Surrogate-model predictions

crystal & symmetry & system & functional & remark & result \\
\hline
hafnium(IV) silicate & I4$_{1}$/amd & P-on-Si substitution next to a Sr-on-Si substitution & ML-estimated HSE06 & shallow levels aren't counted & (0/1−) CTL above the VBM 2.02 eV \\
hafnium zirconate & Pc & Al-on-Zr substitution next to a Ge-on-Hf substitution, ordered mixed crystal & estimated HSE06 & shallow levels aren't counted & (0/1−) CTL above the VBM 1.04 eV \\
3C-carborundum & F$\bar{4}$3m & B-on-Si substitution next to the Mn interstitial & ML-HSE06 & shallow levels aren't counted & (2+/1+) CTL above the VBM 0.62 eV \\
wurtzite GaN & P63mc & Si on N's site next to Y on Ga's site & estimated HSE06 & shallow levels aren't counted & (3+/2+) CTL above the VBM 0.67 eV \\
alpha-Al2O3 & R-3c & vacancy of O next to interstitial Be & ML-HSE06 & shallow levels aren't counted & (4+/2+) CTL above the VBM 2.2 eV \\
zincblende SiGe & F$\bar{4}$3m & Pd-on-Si substitution next to the C interstitial, ordered mixed crystal & ML-predicted HSE06 & shallow levels aren't counted & (1−/2−) CTL above the VBM 0.97 eV \\
alpha-quartz silicon(IV) oxide & P3$_{2}$21 & P-on-O substitution next to the K interstitial & surrogate HSE06 & shallow levels aren't counted & (1+/0) CTL above the VBM 2.96 eV \\
diamond cubic Si & Fd-3m & Ga on Si's site next to Se on Si's site & estimated HSE06 & shallow levels aren't counted & (1+/0) CTL above the VBM 0.97 eV \\
β-Ga2O3 & C2/m & In on Ga's site next to Mo on Ga's site & ML-estimated HSE06 & shallow levels aren't counted & (1+/0) CTL above the VBM 3.14 eV \\